Estimates for ideal, clean interfaces

C2/m TaTe2(20-1)/P4/mmm MnPt(110) interface by ML-estimated r²SCAN+rVV10 => work per unit area to separate the interface into two free surfaces 1.4 J/m^2
P4/mmm TiAl(110)/Pm-3m SmRh(111) interface by ML-estimated r²SCAN+rVV10 => work per unit area to separate the interface into two free surfaces 3.5 J/m^2
Pnma Ni3B(001) on I4/mmm In(001) by ML-estimated r²SCAN+rVV10 => work per unit area to separate the interface into two free surfaces 2.8 J/m^2
Fm-3m Ca(111)/P63/mmc Os(10-10) interface by ML-estimated r²SCAN+rVV10 => work per unit area to separate the interface into two free surfaces 3 J/m^2
Rh(001) on OsO2(110) (rutile structure) by ML-estimated r²SCAN+rVV10 (remark: this method has passed no lab check, and failed one on pairs that react) => reversible work per unit area to separate the interface into two free surfaces 2.6 J/m^2
Pnma TiSi(210)/Pm-3m TmIn3(110) interface by ML-estimated r²SCAN+rVV10 => work per unit area to separate the interface into two free surfaces 1.9 J/m^2
P-3m1 Ge2Sb2Te5(0001) on P-1 CaGe2O5(10-1) by ML-estimated r²SCAN+rVV10 => work per unit area to separate the interface into two free surfaces 0.4 J/m^2
Fd-3m LaPt2(111) on R-3m Ba3P2O8(0001) by ML-estimated r²SCAN+rVV10 (remark: this method failed a lab check: work of separation) => work per unit area to separate the interface into two free surfaces 1.4 J/m^2
Pm-3m TiTc(111)/Pm-3m TaIr3(100) interface by ML-estimated r²SCAN+rVV10 => work per unit area to separate the interface into two free surfaces 5.2 J/m^2
P4/mbm Nb3B2(110) on P63/mmc Cr2AlC(0001) by ML-estimated r²SCAN+rVV10 => work per unit area to separate the interface into two free surfaces 5.2 J/m^2
I-42m V3S(110)/P-3m1 Ta2C(0001) interface by ML-estimated r²SCAN+rVV10 => work per unit area to separate the interface into two free surfaces 3.9 J/m^2
I-42d CuInTe2(110) on F-43m BeS(110) by ML-estimated r²SCAN+rVV10 => work per unit area to separate the interface into two free surfaces 0.2 J/m^2